# Estimates from a network trained on simulations for materials that may not exist

Crystal, Symmetry, Theory, Result
HoTiAl3ZnFe, I4mm, ML-DFT-r2SCAN, plasma energy in r2SCAN 2.71 eV
Y2RuPdGa4, Amm2, ML-DFT-r2SCAN, plasma frequency 3.95 eV
Hf4RhAg, P4/mmm, ML-DFT-r2SCAN, plasma frequency 3.62 eV
NdNi4Au3O12, P63mc, ML-r2SCAN+U, plasma frequency 1.22 eV
NiGa2Sb3, P21/m, ML-r2SCAN+rVV10, plasma frequency 3.97 eV
Ba8Ag5Au, I-4, ML-DFT-r2SCAN, plasma frequency 1.75 eV
Mn18Cu14Pd2Rh3, C2, ML-DFT-r2SCAN, plasma frequency 2.40 eV
PdPtGe2, Pmn21, ML-DFT-r2SCAN, plasma frequency 4.65 eV
Ho2Fe3B6, Cmmm, ML-DFT-r2SCAN, plasma frequency 2.12 eV
Co3Ge6BiAu2, P4/m, ML-DFT-r2SCAN, plasma frequency 3.17 eV
K2Zr8CdIn, I4/mmm, ML-DFT-r2SCAN, plasma frequency 2.50 eV
Al12Si3GeRu2, Cmmm, ML-DFT-r2SCAN, plasma frequency 3.65 eV
Co2GaSc, I41md, "ML-r2SCAN, from the Fermi surface", mean plasma frequency 2.47 eV
La2Mg3AuSb4, P-4m2, ML-DFT-r2SCAN, plasma frequency 3.82 eV
Fe2Pt2Al, R-3m, ML-DFT-r2SCAN, plasma frequency 5.94 eV
TaV2Mo8, Cmc21, ML-DFT-r2SCAN, plasma frequency 6.37 eV
LaSi2Zn2O4Se2, I4/mmm, ML-r2SCAN+rVV10, plasma frequency 2.41 eV
Sc2PdAl8, P4/mmm, ML-DFT-r2SCAN, plasma frequency 4.76 eV
RbAu2Ga, Pmna, ML-DFT-r2SCAN, plasma frequency 3.23 eV
Pd2Hf6B, Pma2, ML-DFT-r2SCAN, plasma frequency 2.14 eV
Hf3Ni2Pd2P4, Pm, ML-DFT-r2SCAN, plasma frequency 1.10 eV
Sb5Ru3Mg2, I213, ML-DFT-r2SCAN, plasma frequency 1.73 eV
Ag2In6Sn, C2/m, ML-DFT-r2SCAN, plasma frequency 6.57 eV
HfZr2TiSi2, P1, ML-DFT-r2SCAN, plasma frequency 2.69 eV
SrMgZn2Ge2, P-3m1, ML-DFT-r2SCAN, plasma frequency 2.38 eV
NiFeGe, Pnma, ML-DFT-r2SCAN, plasma frequency 3.25 eV
Ag9Zn2Al, P4/mmm, ML-DFT-r2SCAN, plasma frequency 7.89 eV
Zr6Pd7Ga16, Fm-3m, ML-DFT-r2SCAN, plasma frequency 2.55 eV
SrMg3In15Cu, I4/mmm, ML-DFT-r2SCAN, plasma frequency 5.63 eV
TiTa2Ir2Mo4, C2/m, ML-DFT-r2SCAN, plasma frequency 4.36 eV
Ca2Ag3Al4Si, P-4m2, ML-DFT-r2SCAN, plasma frequency 5.15 eV
Tl2Ir3CuGa4, P-4m2, ML-DFT-r2SCAN, plasma frequency 4.39 eV